According to ML-r²SCAN+U and HSE06, CrSnNbO6 in P42nm has a maximum piezoelectric strain constant in shear of 3.8 pC/N. According to ML-DFT (r2SCAN), strontium titanium oxide (Sr2Ti11O24) in P1 has a maximum piezoelectric strain constant in shear of 15.1 pC/N. According to ML-r²SCAN+U and HSE06, YV(P2O7)2 in P1 has a maximum piezoelectric strain constant in shear of 12.0 pC/N. According to ML-r²SCAN+U and HSE06, magnesium iron titanium oxide (MgFe2TiO6) in R3 has a maximum piezoelectric strain constant in shear of 7.5 pC/N. At the ML-DFT (r2SCAN) level, TlPS4 in I-4 shows a maximum piezoelectric strain constant in shear of 32.0 pC/N. According to ML-r²SCAN+U and HSE06, BiSnSbO6 in P4_2nm has a maximum piezoelectric strain constant in shear of 2.93 pC/N. According to ML-DFT (r2SCAN), ordered Mg0.5Zn0.5Se in Pna2_1 has a maximum piezoelectric strain constant in shear of 7.4 pC/N. According to ML-DFT (r2SCAN), C7H10N2O in Pca2_1 has a maximum piezoelectric strain constant in shear of 7.5 pC/N. According to ML-r²SCAN+U and HSE06, ZnFeSn(PO4)3 in R3c has a maximum piezoelectric strain constant in shear of 1.12 pC/N. At the ML-r²SCAN+rVV10 and r²SCAN level, MgTe5 in Cm shows a maximum piezoelectric strain constant in shear of 110 pC/N. According to ML-r²SCAN+U and HSE06, MnCrTh(PO4)3 in R3c has a maximum piezoelectric strain constant in shear of 2.71 pC/N. At the ML-r²SCAN+rVV10 and r²SCAN level, Li2HgPTe2S2 in C2 shows a maximum piezoelectric strain constant in shear of 21.7 pC/N. According to ML-DFT (r2SCAN), RbSbSc2O6 in Cc has a maximum piezoelectric strain constant in shear of 5.9 pC/N. At the ML-DFT (r2SCAN) level, K3Er(SO4)3 in I-42d shows a maximum piezoelectric strain constant in shear of 6.9 pC/N. According to ML-DFT (r2SCAN), CaSeO4 in Ima2 has a maximum piezoelectric strain constant in shear of 14.2 pC/N. At the ML-r²SCAN+rVV10 and PBEsol+U level, ordered Mg0.5Zn0.5In3Te2Se2As in R3m shows a maximum piezoelectric strain constant in shear of 5.5 pC/N. According to ML-r²SCAN+rVV10 and r²SCAN, Ca3Ti2Be12Ru2S21 in P1 has a maximum piezoelectric strain constant in shear of 7.4 pC/N. According to ML-DFT (r2SCAN), Na4(SeO4)Te in P2_13 has a maximum piezoelectric strain constant in shear of 4.5 pC/N. According to ML-DFT (r2SCAN), magnesium molybdenum oxide (MgMo2O7) in Pm has a maximum piezoelectric strain constant in shear of 22.5 pC/N. According to ML-DFT (r2SCAN), RbZn(CO3)F in P6_3 has a maximum piezoelectric strain constant in shear of 2.25 pC/N. According to ML-DFT (r2SCAN), lithium aluminum vanadium oxide (LiAlV2O7) in C2 has a maximum piezoelectric strain constant in shear of 14.9 pC/N. At the ML-DFT (r2SCAN) level, cadmium beryllium selenide (CdBeSe2) in I-42d shows a maximum piezoelectric strain constant in shear of 2.79 pC/N. According to ML-r²SCAN+rVV10 and r²SCAN, ZnCuSiAgP2S8 in P1 has a maximum piezoelectric strain constant in shear of 10.3 pC/N. According to ML-r²SCAN+rVV10 and r²SCAN, LiCuZnSiTe4 in I-4 has a maximum piezoelectric strain constant in shear of 2.83 pC/N.